Surrogate-model predictions for materials that may not exist (not simulated directly).

ML-DFT-HSE06 run on a-Al-Si-Sc-O-N (cation ratio Al:Si:Sc = 51:42:7, N/(N+O) = 0.35) (remark: a learned potential made the glass) finished: estimated E_gap (incl. tail states) = 4.2 eV
ML-DFT-r2SCAN run on crystalline PtW/HfSiO4, with 2 interfacial O atoms per nm² (remark: a learned potential made the glass) finished: rigid work of separation = 1.5 J m-2
ML-r2SCAN+rVV10 run on Ge(100) with a Sr2Sn(001) overlayer, lattice match 2 (remark: this method failed a lab check) finished: W_sep = 1.5 J m-2
ML-DFT-HSE06 run on trigonal Ag2SnF6 [P-31m, No. 162] finished: estimated bandgap energy = 3.2 eV